Predictions of a model fitted to DFT for materials that may not exist (not calculations):

Q: What does ML-DFT (r2SCAN) give for rhombohedral Sc₈Cu₂IrPtRh₂ (R3̄m)?
A: The resistivity–mean free path product along the worst axis is 18.1 ×10⁻¹⁶ Ω m².